Rough figures, taken from calculations and perturbed at random.

Checked the approximate r2SCAN migration barrier for 3D diffusion for Mn interstitial migration in zinc-blende ZnSe (F-43m, q = +1, unpaired electrons: 4) and got 0.24 eV.
Note on Mn migration by the interstitial mechanism in InGaZnO4 (P2/m, ordered crystalline, charge +2, unpaired electrons: 5) (remark: In r2SCAN a form with the displaced host atom further from the guest, or the host further rearranged, lies up to 0.4 eV below the lowest compact form): E_m along [0 1 0] with approximate r2SCAN is 0.32 eV.
We report the approximate HSE06 migration barrier for 3D diffusion for In migration by the interstitial mechanism in MgO (Fm-3m, rock-salt, charge +3) (remark: In r2SCAN a form with the displaced host atom further from the guest, or the host further rearranged, lies up to 0.9 eV below the lowest compact form) as 1.45 eV.
Our approximate HSE06 estimate of the migration barrier for 3D diffusion for La interstitial migration in rutile titanium dioxide (P4_2/mnm, q = +3) (remark: The r2SCAN search in the smaller supercell gave a path whose top lies 0.3 eV above this path's highest saddle in that same cell; r2SCAN's barrier changed by -0.38 eV from the smaller supercell to the larger, so it may not be converged in the cell's size; In r2SCAN a form with the displaced host atom further from the guest, or the host further rearranged, lies up to 0.7 eV below the lowest compact form) is about 1.6 eV.
Checked the approximate r2SCAN ΔE_m for migration in the (0 0 1) plane for W interstitial migration in bulk 2H-molybdenum disulphide (P6_3/mmc, q = 0, unpaired electrons: 2) (remark: r2SCAN's barrier changed by +0.12 eV from the smaller supercell to the larger, so it may not be converged in the cell's size; In r2SCAN a form with the displaced host atom further from the guest, or the host further rearranged, lies up to 0.1 eV below the lowest compact form) and got 1.24 eV.
Checked the approximate HSE06 migration barrier for 3D diffusion for Ca interstitial migration in zinc-blende gallium arsenide (F-43m, q = +2) and got 1.03 eV.
Method: approximate HSE06; property: migration barrier for 3D diffusion; structure: diffusion of Mg-site Li via Mg vacancies in rock-salt magnesium oxide (Fm-3m, q = -3) (remark: The guest and the vacancy have formal charges of one sign, so they may repel, and be kept together only by the definition); value: 1.35 eV.
According to approximate r2SCAN, the E_m along [0 0 1] for Mn interstitial migration in β-silicon nitride (P6_3/m, q = 0, unpaired electrons: 3) equals 0.4 eV.
Property: ΔE_m for migration in the (0 0 1) plane; system: Ta migration by the interstitial mechanism in TiO2 (P42/mnm, rutile, charge +5) (remark: r2SCAN's barrier changed by -0.34 eV from the smaller supercell to the larger, so it may not be converged in the cell's size; In r2SCAN another form that isn't compact lies up to 0.2 eV below the one that the barrier counts from); approximate HSE06 value: about 1.42 eV.
In the approximate HSE06 description of Zn interstitial migration in bixbyite scandia (Ia-3, q = +2), the migration barrier for 3D diffusion is about 0.77 eV.
